Within ML-r²SCAN+rVV10, cubic SrF₂(111)/rhombohedral Te₄O₉(0001) (remark: this method failed a lab check) is found to have a work of separation of 0.36 J/m².
Within ML-r²SCAN+rVV10, cubic IrP₃(100)/trigonal Sb₂Te(0001) (remark: this method failed a lab check) is found to have a work of separation of 0.76 J/m².
trigonal GeO₂(101̄1)/trigonal GeO₂(101̄0), coincidence cell 3 was studied in ML-r²SCAN+rVV10 (remark: this method failed a lab check), where its work of separation equals 2.79 J/m².
Within ML-r²SCAN+rVV10, monoclinic Cu₂GeS₃(010)/orthorhombic BiNbO₄(010) (remark: this method failed a lab check) is found to have a work of separation of 0.64 J/m².
Within ML-r²SCAN+rVV10, I41md NbAs(001) on R-3 ZnGeO3(0001) (remark: this method failed a lab check) is found to have a work of separation of 2.08 J/m².
Pm-3m NiAl(110) on F-43m InP(110) was studied in ML-r²SCAN+rVV10 (remark: this method failed a lab check), where its work of separation equals 1.51 J/m².
P6/mmm CoSn(10-10) on Pm-3m ScRh3(111) was studied in ML-r²SCAN+rVV10 (remark: this method failed a lab check), where its work of separation equals 3.56 J/m².
Within ML-r²SCAN+rVV10, face-centered cubic Ag(100)/trigonal MgAl₂C₂(0001) (remark: this method failed a lab check) is found to have a work of separation of 1.23 J/m².
Within ML-r²SCAN+rVV10, Fm-3m Al(100) on Pbcn AlTaO4(010) (remark: this method failed a lab check) is found to have a work of separation of 0.92 J/m².
tetragonal TaO₂(110)/cubic Si(100) was studied in ML-r²SCAN+rVV10 (remark: this method failed a lab check), where its work of separation equals 1.67 J/m².
orthorhombic Ge₂ON₂(110)/orthorhombic perovskite BaTiO₃(010) was studied in ML-r²SCAN+rVV10 (remark: this method failed a lab check), where its work of separation equals 1.54 J/m².
Within ML-r²SCAN+rVV10, Fm-3m KF(100) on Fm-3m KH(100) (remark: this method failed a lab check) is found to have a work of separation of 0.28 J/m².
Within ML-r²SCAN+rVV10, α-Co₂Si(101)/cubic Si(110) (remark: this method failed a lab check) is found to have a work of separation of 4.05 J/m².
monoclinic Ga₂O₃(100)/trigonal GeO₂(011̄1), coincidence cell 4 was studied in ML-r²SCAN+rVV10 (remark: this method failed a lab check), where its work of separation equals 1.31 J/m².
Within ML-r²SCAN+rVV10, rhombohedral Bi₂Te₃(0001)/MAX-phase Zr₂InN(0001) (remark: this method failed a lab check) is found to have a work of separation of 2.35 J/m².
tetragonal TaAs(103)/rhombohedral AgScO₂(112̄0) was studied in ML-r²SCAN+rVV10 (remark: this method failed a lab check), where its work of separation equals 1.18 J/m².
tetragonal InGaSb₂(100) [zincblende (110)]/ε-GaSe(0001) was studied in ML-r²SCAN+rVV10 (remark: this method failed a lab check), where its work of separation equals 0.21 J/m².
Within ML-r²SCAN+rVV10, bct In(101)/cubic PtAl(110) (remark: this method failed a lab check) is found to have a work of separation of 2.23 J/m².
Within ML-r²SCAN+rVV10, hexagonal Zr₅Ge₃(101̄0)/monoclinic Cu₂GeSe₃(010) (remark: this method failed a lab check) is found to have a work of separation of 2.85 J/m².
Within ML-r²SCAN+rVV10, Cmcm SrSn(010) on P-43m Cu3TaSe4(110) (remark: this method failed a lab check) is found to have a work of separation of 0.97 J/m².
orthorhombic TiGe₂(010)/rhombohedral RbLaS₂(101̄4) was studied in ML-r²SCAN+rVV10 (remark: this method failed a lab check), where its work of separation equals 0.64 J/m².
wurtzite-stannite Cu₂CdSiS₄(010)/ilmenite-type CaSnO₃(0001) was studied in ML-r²SCAN+rVV10 (remark: this method failed a lab check), where its work of separation equals 0.38 J/m².
orthorhombic BaZnF₄(010)/cubic PbS(100) was studied in ML-r²SCAN+rVV10 (remark: this method failed a lab check), where its work of separation equals 0.39 J/m².
orthorhombic NiGe(001)/tetragonal CuInSe₂(101) was studied in ML-r²SCAN+rVV10 (remark: this method failed a lab check), where its work of separation equals 1.13 J/m².
Within ML-r²SCAN+rVV10, orthorhombic ZrSi(010)/monoclinic Ga₂O₃(100) (remark: this method failed a lab check) is found to have a work of separation of 0.84 J/m².
Within ML-r²SCAN+rVV10, Fd-3m Bi2Ir2O7(100) on Pm-3m SrTiO3(110) (remark: this method failed a lab check) is found to have a work of separation of 1.18 J/m².
Within ML-r²SCAN+rVV10, cubic LuMg(110)/orthorhombic HfSi₂(010), coincidence cell 3 (remark: this method failed a lab check) is found to have a work of separation of 3.72 J/m².
Within ML-r²SCAN+rVV10, orthorhombic CaTiO₃(010)/cubic LaAlO₃(110) (remark: this method failed a lab check) is found to have a work of separation of 2.00 J/m².
Within ML-r²SCAN+rVV10, cubic perovskite RbCaF₃(100)/orthorhombic RuAs₂(010) (remark: this method failed a lab check) is found to have a work of separation of 0.30 J/m².
Pnnm PtGe2(010) on F-43m BAs(110) was studied in ML-r²SCAN+rVV10 (remark: this method failed a lab check), where its work of separation equals 1.59 J/m².
face-centered cubic Pt(100)/orthorhombic CdP₂(100) was studied in ML-r²SCAN+rVV10 (remark: this method failed a lab check), where its work of separation equals 2.66 J/m².
Within ML-r²SCAN+rVV10, P-3m1 SrZn2As2(0001) on Pmn21 Cu2MgSiS4(010) (remark: this method failed a lab check) is found to have a work of separation of 0.59 J/m².